{"formula": "YNbN2", "sg": "P-3m1", "xc": "ML-PBEsol", "elastic shear modulus [GPa]": 162}
{"formula": "Si with a Ca₀.₈Hf₀.₂O₁.₂ overlayer", "xc": "ML-r2SCAN with hybrid band edges", "remark": "a learned potential made the glass; this method failed a lab check", "conduction band offset (Ca₀.₈Hf₀.₂O₁.₂ minus Si) [eV]": 1.27}
{"formula": "tetragonal Ag₂AuCs₄F₁₂Yb", "sg": "I4/mmm, No. 139", "xc": "ML-r2SCAN+rVV10", "estimated energy gap [eV]": 0.15}
{"formula": "amorphous Ta52Hf25Si23 oxide", "xc": "ML-r2SCAN", "remark": "a learned potential made the glass", "zero-frequency dielectric constant": 13.1}
{"formula": "amorphous Si57H24N14C5 at 2.206 g/cm³", "xc": "ML-r2SCAN+rVV10", "remark": "a learned potential made the glass", "Young's modulus [GPa]": 99}
{"formula": "triclinic Cd₂Cs₂MgO₁₄Re₃", "sg": "P1̄, No. 2", "xc": "ML-r2SCAN", "average electron effective mass [mₑ]": 9.1}
{"formula": "monoclinic InMnS₅Sr₂", "sg": "P2₁, No. 4", "xc": "ML-r2SCAN", "elastic shear modulus [GPa]": 20.1}
{"formula": "orthorhombic CaP₂SrZn", "sg": "Cmc2₁, No. 36", "case": "Li at the Zn position", "xc": "ML-DD-RSH-CAM", "remark": "further charges may be stable", "(0/-) defect level above the top of the valence band [eV]": 0.00}
{"formula": "MgSeO4", "sg": "I41/a", "case": "(001) surface, from the bulk band edges", "xc": "ML-HSE06", "ionization energy [eV]": 9.59}
{"formula": "Cd0.6875Mg0.3125Se/GaAs on GaP(001)", "xc": "ML-HSE06 + spin-orbit coupling", "remark": "this method failed a lab check", "conduction band offset of GaAs with respect to Cd₀.₆₈₇₅Mg₀.₃₁₂₅Se [eV]": 0.63}
{"formula": "two-layer Mn₃Te₄ slab", "xc": "ML-r2SCAN+rVV10", "remark": "this method failed a lab check", "energy per unit area required to separate the layers [J m-2]": 0.505}
{"formula": "orthorhombic Ge₃S₄Sr", "sg": "Cmcm, No. 63", "xc": "ML-r2SCAN", "effective hole mass [mₑ]": 0.263}
{"formula": "monoclinic BaF₇SbZn", "sg": "P2₁/c, No. 14", "xc": "ML-r2SCAN", "compression modulus [GPa]": 45.5}
{"formula": "rhombohedral As₂CaY(0001) slab", "sg": "R3̄m, No. 166", "xc": "ML-r2SCAN", "work function Φ [eV]": 2.90}
{"formula": "rhombohedral Al₄As₄CdS", "sg": "R3m, No. 160", "xc": "ML-r2SCAN+rVV10", "remark": "without LO-TO splitting", "highest Γ-point phonon frequency [cm^-1]": 429}
{"formula": "tetragonal Ba₂CdO₇Si₂(100) slab", "sg": "P4̄2₁m, No. 113", "xc": "ML-r2SCAN", "ionization energy [eV]": 6.01}
{"formula": "cubic B₃Ga₃O₁₃Zn₄(110) slab", "sg": "P4̄3n, No. 218", "case": "from the bulk band edges", "xc": "ML-r2SCAN", "ionization energy [eV]": 7.85}
{"formula": "single-layer GeSe contacted by ZrSiSe", "xc": "ML-r2SCAN+rVV10", "unrelaxed work of separation W_sep [J m-2]": 0.35}
{"formula": "amorphous Ta55Y45 oxide", "xc": "an ML model of a learned potential", "mass density [g cm⁻³]": 6.09}
{"formula": "HgZnS (Hg fraction 0.5625)/ZnSSe (Se fraction 0.375) heterojunction on Zn₀.₆₈₇₅Cd₀.₃₁₂₅S(110)", "xc": "ML-HSE06 + spin-orbit coupling", "remark": "this method failed a lab check", "conduction band offset of ZnS₀.₆₂₅Se₀.₃₇₅ with respect to Hg₀.₅₆₂₅Zn₀.₄₃₇₅S [eV]": 1.15}
{"formula": "rhombohedral Al₃Li₂O₆Pt", "sg": "R3̄m, No. 166", "xc": "ML-r2SCAN", "bare plasma frequency ω_pl [eV]": 2.73}
{"formula": "monoclinic AlGePSr₂", "sg": "P2₁/m, No. 11", "case": "La at the Al position", "xc": "ML-r2SCAN+rVV10 with HSE06 band edges", "remark": "further charges may be stable", "(+/0) defect level above the top of the valence band [eV]": 0.04}
{"formula": "Ir", "sg": "Fm-3m", "case": "dilute Ru solute", "xc": "ML-r2SCAN", "solution enthalpy referenced to the pure solute element [eV]": -0.16}
{"formula": "Dy7TiAl7IrAu7", "sg": "Pmmm", "case": "(010) surface", "xc": "ML-r2SCAN+rVV10", "surface energy γ [J m-2]": 1.61}